Q: What does ML-r²SCAN+U on a learned potential's paths give for interstitial antimony diffusion in Sn₂FeSbO₈ (space group Cmmm) (ion charge: 2, path: the easiest)?
A: The migration barrier is 1.25 eV.

Q: What does ML-r²SCAN+U give for W₂Fe₃TaSr₆O₁₈ (space group P2₁/m)?
A: The estimated band gap is 0.32 eV.